P12H19BO3 [P-1] was studied in ML-r²SCAN+rVV10, where its hole eff. mass equals 6 m_0.
Within ML-r²SCAN+rVV10, amorphous Sn–Sb–B–Te (12 at.% Sn, 23 at.% Sb, 19 at.% B and 46 at.% Te) (remark: a learned potential made the glass) is found to have a formation energy relative to the pure elements of 0.0 eV/atom.
P63/mmc La(0001) on Pnnm InS(010), fit 3 was studied in ML-r²SCAN+rVV10 with HSE06 band edges (remark: this method failed a lab check), where its Schottky barrier Φn equals 0.6 eV.
Within ML-DFT-r2SCAN, Ga3Co4Se2N [I4/mmm] is found to have a direction-averaged coefficient of linear thermal expansion (CLTE) at room temperature of 13 ppm/K.
Within ML-DFT-r2SCAN, the (100) surface of SrNi9Al4 [I4/mcm] is found to have a specific surface energy of 1.9 J m⁻².
the TiO0.8N0.8/4H-SiC insulator-semiconductor interface was studied in ML-r²SCAN with hybrid band edges (remark: a learned potential made the glass; this method failed a lab check), where its conduction-band offset ΔEc (Ti1O0.8N0.8 relative to 4H-SiC) equals -0.9 eV.
Within ML-DFT-r2SCAN, CaSnO3 [I4/mcm, No. 140] is found to have an electron effective mass of 0.3 m_0.
MnNiIr14Rh8 [F222, No. 22] was studied in ML-DFT-r2SCAN, where its predicted band gap equals 0.0 eV.